Estimated by a model fitted to DFT

Q: What does ML-estimated r2SCAN+rVV10 give for Pmmn Cu3Ge(001)/I4/mmm BaO2(001) (remark: this method failed a lab check: work of separation)?
A: The W_sep is 0.7 J m⁻².

Q: What does ML-estimated r2SCAN+rVV10 give for Pm-3m Ni3Si(110)/P-4m2 InGaP2(112) [zincblende (110)] (remark: this method failed a lab check: work of separation)?
A: The W_sep is 2.9 J m⁻².